crystal; space group; theory; colour CIELAB (L*)
W3B2; P4/mbm, tetragonal; ML-DFT-r2SCAN; 83.6
RhNi2Ga2; P21, monoclinic; ML-DFT-r2SCAN; 78.3